# Machine-learning estimates for real and hypothetical materials (not calculations)

Calculations on the V_Li defect in orthorhombic Li₃SbSe₄ [Pmn2₁] with ML-HSE06 (remark: further charges may be stable) yield a transition level above valence band (0/-1) of 0.7 eV.

Calculations on tetragonal FeAl₂(113) surface [P4/mmm] with ML-r2SCAN yield a work function of 4.4 eV.

Calculations on P63/mmc Mg(10-11) on Fm-3m KF(100) with ML-r2SCAN+rVV10 (remark: this method failed a lab check) yield a work of separation of 0.3 J/m².

Calculations on monoclinic Ge₃WN₆ [C2] with ML-r2SCAN yield a bulk modulus of 104 GPa.

Calculations on the V_Y defect in monoclinic NdYSc₂O₆ [Pm] (Δμ at the growth limit of lowest defect ΔH_f) with ML-r2SCAN with HSE06 band edges (remark: further charges may be stable) yield a formation energy with Fermi level in mid gap of -0.1 eV.

With ML-r2SCAN+U, we obtain for ZnBTaO4(OH)2 [P3221] a formation energy of -2.2 eV per atom.

With ML-HSE06 + SOC, we obtain for the interface of ZnCdSe (Zn fraction 0.1875) with InP grown on GaAs(001) (remark: this method failed a lab check) a hole barrier from the first layer into the second of -0.3 eV.

Calculations on orthorhombic Ba₃CuO₄ [Cmmm] with ML-HSE06 yield an estimated band gap of 2.8 eV.

With ML-r2SCAN with HSE06 band edges, we obtain for the S_N defect in hexagonal BN [P6₃mc] (Δμ at the growth limit of lowest defect ΔH_f) (remark: further charges may be stable) a formation energy with Fermi level in mid gap of 5.0 eV.

Calculations on a-Nb₅₈Ga₂₄Se₁₈ (at.%) with ML-r2SCAN+rVV10 (remark: a learned potential made the glass) yield a Young's modulus of 123 GPa.

With ML-r2SCAN+U, we obtain for Y14Er2Sb12Se2S33O12 [C2] a hole mass of 2.4 m_e.

With ML-HSE06 + SOC, we obtain for the interface of In₀.₁₈₇₅Ga₀.₈₁₂₅As₀.₃₁₂₅Sb₀.₆₈₇₅ with Al₀.₀₆₂₅Ga₀.₉₃₇₅P₀.₁₂₅Sb₀.₈₇₅ grown on InAs₀.₈₇₅P₀.₁₂₅(001) (remark: this method failed a lab check) an electron barrier from the first layer into the second of 0.3 eV.

Calculations on monoclinic C₁₀H₆B₂N₄F₄ [C2/m] with ML-r2SCAN and r2SCAN+rVV10 yield a static dielectric constant of 3.7.

Calculations on the a-SiO₂/a-HfO₂ heterostructure with a ternary oxide interlayer of 50 cation% Ta and 50 cation% Sr with ML-r2SCAN (remark: a learned potential made the glass; this method failed a lab check; the HfO2 is largely crystalline) yield a threshold shift of -0.66 V.

Calculations on Si3SbPO11 [Cc] with ML-HSE06 yield an electronic permittivity of 2.5.

Calculations on 4H-SiC covered by Ti₀.₉Nb₀.₁O₁.₂₅N₀.₅₃ with ML-r2SCAN with hybrid band edges (remark: a learned potential made the glass; this method failed a lab check) yield an electron barrier of -0.9 eV.

With ML-r2SCAN, we obtain for trigonal NbHg₂C₂ [P-3m1] a resistivity at 300 K of 16 μΩ cm.

Calculations on CaCO₃(10−14) (calcite structure) covered by CoAl(110) with ML-r2SCAN+rVV10 with HSE06 band edges yield an electron barrier of 3.5 eV.

With ML-r2SCAN+rVV10, we obtain for a-MgO–ZnO–In₂O₃ (56.8 mol% MgO, 33.9 mol% ZnO, 9.3 mol% In₂O₃) (remark: a learned potential made the glass) a density of 4.6 g/cm³.

With ML-r2SCAN, we obtain for monoclinic AgAlF₅(10-1) surface [C2/c] an ionization potential of 8.9 eV.

With ML-r2SCAN+rVV10 with HSE06 band edges, we obtain for MgF₂(100) (rutile structure) covered by Zn(0001) an electron barrier of 2.2 eV.

Calculations on amorphous Fe₆₇Zr₁₇Hf₁₆ alloy (at.%) with ML-r2SCAN (remark: a learned potential made the glass; the modulus is about 15% above a fully relaxed glass's) yield a Young's modulus of 110 GPa.

Calculations on Na3TlPtF10 [P-3m1] with ML-r2SCAN yield a shear modulus of 18 GPa.

Calculations on LaCu2 on AlP(001) with ML-r2SCAN with HSE06 band edges (remark: this method failed a lab check) yield an electron barrier of 0.3 eV.

With ML-r2SCAN+rVV10, we obtain for amorphous Hf46La39Ge8Zr7 oxide (remark: a learned potential made the glass) a formation energy of -3.6 eV/atom.

Calculations on the hexagonal MoS₂(0001)/cubic BaS(100) interface, coincidence cell 2 with ML-r2SCAN+rVV10 with HSE06 band edges yield a valence offset (film less substrate) of -0.3 eV.

Calculations on SiSbF5 [Pbcm] with ML-HSE06 yield an estimated band gap of 5.3 eV.

Calculations on thallium in titanium at 500 K with ML-r2SCAN yield a free energy of segregation to grain boundaries of -0.3 eV.

Calculations on the (101) surface of NaAlF4 [I41/a] (from the bulk band edges) with ML-r2SCAN yield an ionization potential of 9.4 eV.

Calculations on triclinic Sc₂Cr₃O₁₂(010) surface [P-1] with ML-r2SCAN+U+rVV10 yield an ionization potential of 8.6 eV.

Calculations on Ru(0001)/phosphorene monolayer with ML-r2SCAN+rVV10 with HSE06 band edges (remark: this method failed a lab check) yield an electron barrier of 0.5 eV.

With ML-r2SCANh, we obtain for monoclinic ScNbO₄ [C2/c] an electronic permittivity of 4.8.